Machine-learning estimates, not calculations

crystal & case & functional & result \\
\hline
orthorhombic Si2N2O & Cu at an interstitial site immediately neighbouring one C atom in place of a host O atom & ML-HSE06 & binding energy (positive if they attract) (C_O(-2) + Cu_i(+1) → C_O–Cu_i(-1)) 2.86 eV \\
Hf0.5Zr0.5O2 in hafnia's polar orthorhombic form, with Hf and Zr in alternate (001) planes & Fe atom occupying a Zr site next to substitutional K on the Hf sublattice & estimated HSE06 & charge-conserving binding energy for Fe_Zr(0) + K_Hf(0) → Fe_Zr–K_Hf(0) 1.03 eV \\